Approximate values from a learned model.

Formula	Symmetry	Case	Theory	Remark	Result
Ir8LaMg6Pb3Sc2	P3m1, #156	-	ML-r²SCAN	-	predicted electronic band gap 0.0 eV
Cd3Y/ZrO2	-	-	ML-r²SCAN	a learned potential made the glass; this method failed a lab check	effective workfunction Φ_eff 3.6 eV
H3In2O7P	P3m1, #156	-	ML-HSE06	-	predicted electronic band gap 4.6 eV
SiSnPbO6	P31m	-	ML-r²SCAN	-	electronic contribution to the dielectric constant from r2SCAN 4.9
gallium zirconium oxide (Ga2ZrO3)	P-31m, #162	-	ML-r²SCAN	-	predicted electronic band gap 0.0 eV
lithium hafnium iodide (Li2HfI6)	P21/c, #14	(101) face	ML-r2SCAN+D4	-	surface energy 0.1 J m⁻²
barium hexagallate	P63mc, #186	-	ML-r²SCAN	-	G-modulus 88 GPa
PbTiO3/SrGeO3 on BaSnO3(001)	-	-	an ML model of a dielectric-dependent hybrid+SOC	this method failed a lab check	valence band offset (PbTiO3 relative to SrGeO3) 0.8 eV
KTa0.5Nb0.5O3/Sr0.5Pb0.5HfO3 heterojunction grown on SrTiO3(001)	-	-	an ML model of a dielectric-dependent hybrid+SOC	this method failed a lab check	conduction band offset (Sr0.5Pb0.5HfO3 relative to KTa0.5Nb0.5O3) 1.6 eV
neodymium titanium vanadium oxide (Nd2TiVO6)	C2/m, #12	-	ML-r²SCAN	-	static dielectric constant κ 28
SiSe2	P-4m2	Se on Si's site	ML-HSE06	further charges may be stable	(0/-1) thermodynamic transition level above the valence band edge 1.1 eV
AlBiLaO6Rh	P-1, #2	-	ML-HSE06	-	predicted electronic band gap 2.9 eV
amorphous As15Al5S56Te24	-	-	ML-r2SCAN+D3	a learned potential made the glass	formation energy per atom -0.1 eV atom⁻¹
amorphous Zr84Ge10Se6 oxide	-	-	ML-r²SCAN	a learned potential made the glass	static relative permittivity εr 21
indium zirconium nitride (InZr3N2)	P63/mmc, #194	-	ML-r2SCAN+rVV10	-	G-modulus 105 GPa
GaAsSb (62.5% Sb)/Zn0.8125Cd0.1875S0.3125Se0.6875 heterojunction grown on In0.625Al0.375As(001)	-	-	ML-HSE06+SOC	this method failed a lab check	valence band offset (GaAs0.375Sb0.625 relative to Zn0.8125Cd0.1875S0.3125Se0.6875) 1.3 eV